Estimates from a network trained on simulations for real and hypothetical materials (not simulated directly):

ML-r²SCAN gives MgPa16Zn7O48 (Fddd, No. 70) a mean linear CTE at 300 K of 7.3 ppm/K.

ML-r2SCAN, quasi-harmonic to first order predicts that Er3BeB2CSe2 (Cm) has an α_V/3 at 300 K (r2SCAN) of 8.5 ppm/K.

ML-r²SCAN predicts that Sr5YO6 (C2/m, No. 12) has a mean linear CTE at 300 K of 13.1 ppm/K.

ML-r²SCAN predicts that mercury sulfide (F-43m, No. 216) has a mean linear CTE at 300 K of 4.4 ppm/K.

ML-r2SCAN+rVV10 gives MgCd3Te4 (P-43m) a mean linear CTE at 300 K of 4.8 ppm/K.

ML-r2SCAN+U+rVV10 predicts that Ca3MgMo4O8 (P2) has a mean linear CTE at 300 K of 7.7 ppm/K.

ML-r²SCAN gives Pt2As (Pnma, No. 62) a mean linear CTE at 300 K of 11.3 ppm/K.

ML-r2SCAN, quasi-harmonic to first order gives NiIr8 (I4/mmm, No. 139) an α_V/3 at 300 K (r2SCAN) of 7.0 ppm/K.

ML-r2SCAN, quasi-harmonic to first order gives Mg3ScNb2N8 (P3m1, No. 156) an α_V/3 at 300 K (r2SCAN) of 7.9 ppm/K.

ML-r2SCAN+rVV10, quasi-harmonic to first order predicts that Y6PdBi2 (P-62m) has an α_V/3 at 300 K (r2SCAN) of 11.7 ppm/K.

ML-r2SCAN, quasi-harmonic to first order predicts that MgZr(BTe3)2 (R-3) has an α_V/3 at 300 K (r2SCAN) of 13.6 ppm/K.

ML-r2SCAN+rVV10, quasi-harmonic to first order predicts that AgRh2Te4 (Fd-3m, No. 227) has an α_V/3 at 300 K (r2SCAN) of 8.2 ppm/K.

ML-r2SCAN, quasi-harmonic to first order predicts that Y3Ni4Zn4 (Immm) has an α_V/3 at 300 K (r2SCAN) of 14.2 ppm/K.

ML-r2SCAN, quasi-harmonic to first order predicts that La3AlN (Pm-3m, No. 221) has an α_V/3 at 300 K (r2SCAN) of 8.1 ppm/K.

ML-r²SCAN gives ZrBrS (P-62m) a mean linear CTE at 300 K of 14.9 ppm/K.

ML-r2SCAN, quasi-harmonic to first order predicts that NbCrB2 (Amm2, No. 38) has an α_V/3 at 300 K (r2SCAN) of 5.5 ppm/K.